Estimates from a network trained on simulations for materials that may not exist (not calculations):

NiSb/GaN(000-1) Schottky contact | ML-r²SCAN with HSE06 band edges (remark: this method failed a lab check) | n-type Schottky barrier 1.17 eV
RuSr$_3$Cr$_4$Sn$_{19}$ (R3m) | ML-r²SCAN | shear modulus 27.1 GPa
SrAuNiSn$_2$ (I-4m2) | ML-r²SCAN | heat of formation -0.46 eV/atom
MnAl$_{14}$Ge (C2/m), (20-1)-oriented surface | ML-r²SCAN | work function 4.17 eV
RuO2 on InGaAs2(110) | ML-r²SCAN | interfacial energy -1.67 J m⁻²
Tl$_3$VF$_6$ (P2$_1$/c), Tl–V exchange defect, charge: 0 | ML-r²SCAN+U | swap energy ΔE$_{swap}$ for two nearby atoms 1.78 eV
PtTe$_2$/GaAs(100) Schottky contact | ML-r²SCAN | interfacial energy 0.65 J m⁻²
In$_{25}$Se$_{75}$ glass (at.%) | ML-r²SCAN+rVV10 (remark: a learned potential made the glass) | density ρ 5.08 g cm⁻³